{"formula": "Fm-3m LaS(100) on Pm-3m BaSnO3(110)", "xc": "ML-r2SCAN+rVV10", "remark": "this method failed a lab check", "ideal work of separation (W_sep) [J/m^2]": 2.30}
{"formula": "Pm-3m NbO(110)/Pna2_1 CdP2(100)", "xc": "ML-r2SCAN+rVV10", "remark": "this method failed a lab check", "ideal work of separation (W_sep) [J/m^2]": 1.46}